crystal  symmetry  theory  electron polaron mass [m_e]
SiAsP  P21  ML-r2SCAN+rVV10 and r2SCAN  0.369
Ba3SrTa2O9  P-3m1  ML-r2SCAN  2.24